Machine-learning estimates, not calculations

crystal, theory, remark, result
P6₃/mmc Er(0001) with a P6₃/mmc Tb(0001) overlayer, ML-predicted r2SCAN+rVV10, -, work per unit area to separate the interface into two free surfaces 2.4 J/m2
AgMg(110)/HfO₂(100) (polar orthorhombic hafnia structure) stack, ML-predicted r2SCAN+rVV10, this method failed a lab check: a work of adhesion's change between two substrates, reversible work per unit area to separate the interface into two free surfaces 1 J/m2
Pm-3m BaMoO₃(110) with a Fm-3m Ir₂P(110) overlayer, ML-predicted r2SCAN+rVV10, -, work per unit area to separate the interface into two free surfaces 2 J/m2
Immm V₃B₄(001) with a Pm-3m Ti₃AlN(110) overlayer, ML-predicted r2SCAN+rVV10, -, work per unit area to separate the interface into two free surfaces 5.5 J/m2
P-3m1 Nd₂O₃(0001) with a P6₃/mmc Zn(0001) overlayer, ML-predicted r2SCAN+rVV10, this method failed a lab check: work of separation, work per unit area to separate the interface into two free surfaces 0.7 J/m2
R-3m Sb₂Te₃(0001) with a Fm-3m MnS(100) overlayer, ML-predicted r2SCAN+rVV10, -, work per unit area to separate the interface into two free surfaces 0.4 J/m2
P4₂/mnm RuO₂(100) with an I4₁md NbP(001) overlayer, ML-predicted r2SCAN+rVV10, -, work per unit area to separate the interface into two free surfaces 4.1 J/m2
I4₁/amd Mo₂N(001) with a Fm-3m ScAs(100) overlayer, ML-predicted r2SCAN+rVV10, -, work per unit area to separate the interface into two free surfaces 2 J/m2
P2/c InTaO₄(110) with a R-3m RbSmSe₂(10-14) overlayer, ML-predicted r2SCAN+rVV10, -, work per unit area to separate the interface into two free surfaces 0.9 J/m2
Fm-3m YB12(100) on P63mc GaN(10-10), ML-predicted r2SCAN+rVV10, this method failed a lab check: work of separation, work per unit area to separate the interface into two free surfaces 2.9 J/m2
I-4 Cu₂ZnSnSe₄(100) with an I4/mcm Fe₂B(001) overlayer, ML-predicted r2SCAN+rVV10, this method failed a lab check: work of separation, work per unit area to separate the interface into two free surfaces 2.1 J/m2
P6₃/mcm Hf₅Ge₃(10-10) with a R32 Ni₃S₂(10-11) overlayer, ML-predicted r2SCAN+rVV10, -, work per unit area to separate the interface into two free surfaces 3.3 J/m2